ML estimates for materials that may not exist (not calculations)

amorphous Al49B19Ge17Sr15 oxide; ML-r2SCAN with HSE06's shift (remark: a learned potential made the glass; this method failed a lab check); estimated optical band gap E_g from the Tauc plot: 5.3 eV
film of Zn(0001) on In2O3(0001) (corundum structure); ML-r2SCAN+rVV10 with HSE06 band edges; n-type barrier height: -0.4 eV
Au(111) on La-ended La2SiO5(010) (X1 oxyorthosilicate structure); ML-r2SCAN+rVV10 (remark: this method failed a lab check); reversible work per unit area to separate the interface into two free surfaces: 0.7 J/m²
CrY on amorphous SiO2; ML-r2SCAN (remark: a learned potential made the glass; this method failed a lab check); effective gate work function φ_m,eff: 3.2 eV
half-Heusler TmPtSb, substitutional C on the Sb site; ML-HSE06 (remark: further charges may be stable; 4f levels left out); acceptor ionization energy (0/-1): 0.0 eV
SnMn2Se(0 0 1) surface in P4/mmm; ML-r2SCAN+rVV10; E_surf: 0.5 J/m²
Sc4PdSe in Pnma, neutral Pd-site vacancy, Pd-rich; ML-r2SCAN; E_form: 3.0 eV
glassy (Ta2O5)0.687(CaO)0.261(Y2O3)0.052; ML-r2SCAN (remark: a learned potential made the glass); static relative permittivity: 18
glassy Ga61Ge18As8Te13; an ML model of a learned potential; density: 5.0 g/cm^3
Pb(111)/1L antimonene; ML-r2SCAN+rVV10 with HSE06 band edges (remark: this method failed a lab check); n-type barrier height: 0.6 eV
Al3Mn/a-Al2O3, with 7 interfacial O atoms per nm²; ML-r2SCAN (remark: a learned potential made the glass); unrelaxed work of separation: 2.4 J/m²
Nd2SiTe(0 1 0) surface in Cmcm; ML-r2SCAN+rVV10; work function Φ: 3.6 eV
Sr2PbUS6 in I-4c2; ML-r2SCAN+rVV10; m_h*: 1.1 m₀
Be2CrPd2 in C2/m; ML-HSE06; estimated VBM–CBM gap: 0.0 eV
La8Sc16Al4In3Fe2 in R3m; ML-r2SCAN; modulus of rigidity (G): 32 GPa
AsBrF2(0 1 0) surface in Ama2; ML-r2SCAN; ionization potential: 7.7 eV